Learned estimates of DFT results for possibly hypothetical materials (not simulated directly)

1. RbVInBr4Cl2 (P21/c): ML-DFT-HSE06 birefringence 0.10
2. NbNi5 (Cmmm): ML-DFT-r2SCAN lowest free-carrier plasma energy 2.8 eV
3. Mg5Pb2O8F2 (P21/c): ML-DFT-r2SCAN ΘD from the first moment of the phonon DOS 648 K
4. Pd4Au3In (P4/mmm): ML-DFT-r2SCAN DOS at EF 0.27 per eV per atom
5. C38H30Cl2O2 (P21/c): ML-r2SCAN + SOC CB spin splitting 0 meV
6. Zr4Al5 (I4/mmm): ML-DFT-r2SCAN energy of cohesion 5.0 eV per atom
7. Cs2Ag2BeAs2 (C2/m): ML-DFT-HSE06 estimated electronic band gap Eg with SOC included 1.8 eV
8. Mn2Cr6SnP9O39 (R-3c): ML-r2SCAN+U absorptive part of the interband relative permittivity at 2 eV 0.38